Estimated by a model fitted to DFT

## film of cubic RuAl (100) on tetragonal WSi₂ (001)
estimated r²SCAN+rVV10 results
work of separation: 6.11 J/m²

## film of hexagonal WS₂ (0001) on cubic RuTe₂ (111)
estimated r²SCAN+rVV10 results
work of separation: 0.27 J/m²

## Immm Nb3B4(001) on R-3m RbPrSe2(0001)
estimated r²SCAN+rVV10 results
remark: this method failed a lab check: work of separation
work of separation: 0.41 J/m²

## film of monoclinic CuAl (11-2) on hexagonal SrAs (10-10)
estimated r²SCAN+rVV10 results
remark: this method failed a lab check: work of separation
work of separation: 1.79 J/m²

## film of cubic PmPo (100) on cubic CdTe (100)
estimated r²SCAN+rVV10 results
remark: this method failed a lab check: work of separation
work of separation: 0.98 J/m²

## P-6m2 WC(10-11) on P4132 Mo3Al2C(110)
estimated r²SCAN+rVV10 results
work of separation: 4.26 J/m²

## film of hexagonal TaS₂ (0001) on tetragonal YB₄ (110)
estimated r²SCAN+rVV10 results
work of separation: 1.92 J/m²

## film of orthorhombic CuSe₂ (101) on orthorhombic BaAg₂ (011)
estimated r²SCAN+rVV10 results
work of separation: 1.53 J/m²